Estimates, from a fitted model

For each compound: ML-estimated band gap [eV]; ML-estimated Young's modulus [GPa]; ML-estimated low-frequency dielectric constant
Ne0.8V0.2 is 8.1 17 4.25
Rb4(HfS5)3 is 2.5 38 9.5
RbGePS4 is 2.8 23 9.0
HYbTe3O8 is 3.1 66 16.0
S11P8Cl2 is 2.8 21 8.1
Cs1.9K0.1AgBiBr6 is 2.1 23 13.0
Tb2SeCl4 is 3.6 56 11.6
ZnGa2Se2S2 is 3.0 73 9.2